Calculated results with some random noise added

We ran approximate r2SCAN on the +1 state of H_int in SiC (3C) and found that its migration barrier (in all three dimensions) is 0.38 eV.